Learned estimates of DFT results for possibly hypothetical materials:

Na3Gd(SiO3)3 [Ama2] by ML-r²SCAN and HSE06 => highest infrared intensity among the vibrational modes 1293 km/mol
Ba2Zr7O16 [R-3, rhombohedral] by ML-r²SCAN => highest infrared intensity among the vibrational modes 6928 km/mol
AuTl2AsS4 [I-42m] by ML-r²SCAN => highest infrared intensity among the vibrational modes 890 km/mol
FrSrSnHF8 [P21, monoclinic] by ML-r²SCAN => highest infrared intensity among the vibrational modes 1173 km/mol